Machine-learning estimates, not calculations

With ML-predicted HSE06, we obtain for a Ti_{Al}-W_{La} pair in rhombohedral perovskite AlLaO3 (remark: shallow levels aren't counted) a (+/0) level relative to the valence band maximum of 3.99 eV. With surrogate HSE06, we obtain for a Sr_{Ga}-Zn_{Ga} pair in GaAs a pair binding energy (Sr_{Ga} (q = 0) + Zn_{Ga} (q = -1) ⇌ (Sr_{Ga}–Zn_{Ga}) (q = -1), positive means attraction) of 0.17 eV. With surrogate HSE06, we obtain for a Sn_{Zn}-Sr_{Zn} pair in ZnO a pair binding energy (Sn_{Zn} (q = +1) + Sr_{Zn} (q = 0) ⇌ (Sn_{Zn}–Sr_{Zn}) (q = +1), positive means attraction) of -0.03 eV. With ML-estimated HSE06, we obtain for Cl on F's site next to Zr on Ca's site in CaF2 in Fm-3m (remark: shallow levels aren't counted) a (2+/+) level's depth below the conduction band minimum of 2.82 eV. With ML-predicted HSE06, we obtain for Ga on N's site next to Ga on Si's site in beta-Si3N4 in P63/m (remark: shallow levels aren't counted) a (+/0) level relative to the valence band maximum of 1.98 eV. Calculations on a Ga_{i}-Li_{i} pair in β-Ga2O3 in C2/m with estimated HSE06 yield a pair binding energy (n-type limit, EF = Ec, positive means attraction) of -0.02 eV. Calculations on B on Si's site next to Nb on Si's site in alpha-quartz SiO2 in P3221 with ML-HSE06 (remark: shallow levels aren't counted) yield a (0/−) level relative to the valence band maximum of 5.61 eV. Calculations on a W_{Zr}-Y_{Hf} pair in ZrHfO4 in Pc (an ordered alloy) with ML-HSE06 yield a pair binding energy (W_{Zr} (q = -3) + Y_{Hf} (q = -1) ⇌ (W_{Zr}–Y_{Hf}) (q = -4), positive means attraction) of -0.25 eV.